* silver neptunium oxide Ag5NpO6 (#12): ML-DFT (r2SCAN) clamped-ion polarisability 28.2 Å³ per formula unit
* Al2SnTeO8 (P212121): ML-r²SCAN+U and HSE06 clamped-ion polarisability 13.3 Å³ per formula unit
* SrCu2Te2 (Pnma): ML-r²SCAN and r²SCAN+rVV10 clamped-ion polarisability 21.7 Å³ per formula unit
* Pr2GeO5 (#62): ML-hybrid DFT (HSE06) clamped-ion polarisability 13.0 Å³ per formula unit
* Cr8SbAs7S24 (#2): ML-hybrid DFT (HSE06) clamped-ion polarisability 85 Å³ per formula unit
* K2SrCdRu2O6 (P21/m): ML-PBEsol+U clamped-ion polarisability 27.7 Å³ per formula unit
* NaCa3SbO6 (#167): ML-hybrid DFT (HSE06) clamped-ion polarisability 14.7 Å³ per formula unit
* SiAs2Se7 (#8): ML-hybrid DFT (HSE06) clamped-ion polarisability 45.3 Å³ per formula unit